Estimated by a model fitted to DFT

When HfMo$_2$(111) (Fd$\bar{3}$m) with a Nb$_3$B$_2$(100) (P4/mbm) overlayer is calculated with ML-estimated r2SCAN+rVV10, the work of separation is 5.1 J m-2.